Surrogate-model predictions

Calculations on a defect pair of a Ba atom occupying a Zr lattice site and a Mn interstitial in monoclinic ZrO<sub>2</sub> with surrogate HSE06 yield a binding energy (positive if they attract) (between neutral defects) of 4.26 eV. Calculations on N on O's site next to Ta on Zn's site in InGaZnO4 (space group P2/m) (an ordered alloy) with ML-predicted HSE06 yield a binding energy (positive if they attract) (between neutral defects) of 1.87 eV. With surrogate HSE06, we obtain for a defect pair of a F atom occupying a C lattice site and a Ru atom occupying a Si lattice site in 4H-SiC a binding energy (positive if they attract) (F_C(+1) + Ru_Si(0) → F_C–Ru_Si(+1)) of 1.44 eV. Calculations on Nb on Ga's site next to Si on Ga's site in β-Ga2O3 (space group C2/m) with ML-estimated HSE06 yield a binding energy (positive if they attract) (Nb_Ga(+1) + Si_Ga(+1) → Nb_Ga–Si_Ga(+2)) of -0.29 eV. With ML-predicted HSE06, we obtain for a defect pair of a Na atom occupying an Al lattice site and a Zr atom occupying an Al lattice site in theta-Al<sub>2</sub>O<sub>3</sub> a binding energy (positive if they attract) (between neutral defects) of 4.97 eV. Calculations on a defect pair of substitutional As and a Na interstitial in diamond cubic Si (space group #227) with ML-HSE06 yield a binding energy (positive if they attract) (As_Si(+1) + Na_i(+1) → As_Si–Na_i(+2)) of -0.46 eV. Calculations on a defect pair of a Cl atom occupying an O lattice site and a Li atom occupying a Cu lattice site in cuprite Cu<sub>2</sub>O with ML-estimated HSE06 yield a binding energy (positive if they attract) (Cl_O(-1) + Li_Cu(0) → Cl_O–Li_Cu(-1)) of 0.07 eV. Calculations on a defect pair of a Fe interstitial and a Mn interstitial in anatase TiO<sub>2</sub> (space group #141) with ML-HSE06 yield a binding energy (positive if they attract) (Fermi level at mid-gap) of -0.24 eV. With estimated HSE06, we obtain for a defect pair of an In atom occupying a B lattice site and a B vacancy in hexagonal BN a binding energy (positive if they attract) (Fermi level at mid-gap) of 2.45 eV. Calculations on Re on Al's site next to Sr on La's site in rhombohedral LaAlO3 (space group R-3c) with ML-HSE06 yield a binding energy (positive if they attract) (between neutral defects) of 4.19 eV. Calculations on a defect pair of a Zr atom occupying a Hf lattice site and a H interstitial in monoclinic HfO<sub>2</sub> with ML-predicted HSE06 yield a binding energy (positive if they attract) (Zr_Hf(0) + H_i(-1) → Zr_Hf–H_i(-1)) of 0.11 eV. With estimated HSE06, we obtain for a defect pair of a Be atom occupying an In lattice site and interstitial O in bixbyite In<sub>2</sub>O<sub>3</sub> a binding energy (positive if they attract) (Be_In(+1) + O_i(+1) → Be_In–O_i(+2)) of 1.41 eV.